These calculated values have been blurred a little, so none is exact.

At the approximate HSE06 hybrid DFT level, the 3D migration barrier for diffusion of interstitial manganese in cubic carbon (C) (Fd3̄m, diamond-cubic, q = 0, unpaired electrons: 1) (remark: If the spin changes on the way, to 3 unpaired electrons, the barrier in r2SCAN could be as low as 1.38 eV; If the spin changes on the way, to 3 unpaired electrons, the barrier in HSE06 could be as low as 0.82 eV) is 1.35 eV.
Method: approximate r2SCAN meta-GGA; property: upper bound for the barrier height of long-range 3-D migration; structure: vacancy-mediated nitrogen diffusion on the carbon sublattice in hexagonal carborundum (SiC) (P6₃mc, 4H, q = -1); value: about 5.2 eV.
Within the approximate HSE06 + spin-orbit coupling approximation, the E_seg (bulk → site) for the B-on-Si defect in atomic layer 4 (site 2, next to 4 Si atoms) of the Si/amorphous Ti₀.₅₀Si₀.₅₀ junction, sample 26 takes the value about -1.05 eV.
The approximate HSE06 + spin-orbit coupling functional places the conduction band offset of AlAs₀.₆₂₅P₀.₃₇₅ with respect to In₀.₁₈₇₅Al₀.₃₁₂₅Ga₀.₅As for In0.1875Al0.3125Ga0.5As/AlAs0.625P0.375 on GaAs(001) at about -0.07 eV.
Q: What is the approximate HSE06 hybrid DFT metastable (3-/2-) charge transition level below the CBM for a carbon–tantalum defect pair (CO–TaHf) in orthorhombic hafnium dioxide (HfO₂) (Pca2₁)? A: 1.32 eV.
Using approximate r2SCAN meta-GGA, we find that the metastable (0/+) charge transition level above the VBM for a carbon–gallium defect pair (CO–GaHf) in monoclinic ordered Hf₀.₅Zr₀.₅O₂ (Pc, an ordered alloy) is 2.32 eV.
For the Co(S) alloy at 700 K, the most negative segregation energy expected from approximate r2SCAN meta-GGA is about -1.6 eV.
[approximate dielectric-dependent hybrid + spin-orbit coupling] The conduction band offset of β-Al₀.₅In₀.₂₅Ga₁.₂₅O₃ with respect to β-Al₀.₅Ga₁.₅O₃ for the β-(Al₀.₂₅Ga₀.₇₅)₂O₃–β-Al₀.₅In₀.₂₅Ga₁.₂₅O₃ heterointerface on a (001) β-Al₀.₅Ga₁.₅O₃ substrate is about -0.22 eV.
This section concerns Ga on Al's site next to interstitial O in α-Al2O3 (R-3c) (remark: some electrons of Ga_Al–O_i(-4) may be the host's own; Ga_Al–O_i(-4) may not be converged), whose (4-/2-) charge transition level above the VBM in approximate HSE06 hybrid DFT is about 7.39 eV.
At the approximate HSE06 hybrid DFT level, the maximum saddle-point energy of jumps in which the solute moves for vacancy-mediated nitrogen diffusion on the oxygen sublattice in tetragonal hafnium orthosilicate (HfSiO₄) (I4₁/amd, zircon-type, q = -1) (remark: At the highest saddle the closed shell isn't the lowest electronic state) is 4.07 eV.
Method: approximate HSE06 hybrid DFT; property: interface segregation energy with respect to a bulk-like site in Si₀.₇₅Ge₀.₂₅; structure: the Si₀.₇₅Ge₀.₂₅/Si(110) heterostructure with an interfacial Ge or Si atom replaced by Ga (1.19×10¹⁴ per cm²) (remark: the alloy is an ordered stand-in); value: -0.02 eV.
Question: For F on O's site next to Li on Zn's site in InGaZnO4 (P2/m, an ordered alloy), what is the (0/+) charge transition level above the VBM in approximate PBE0? Answer: about 0.9 eV.
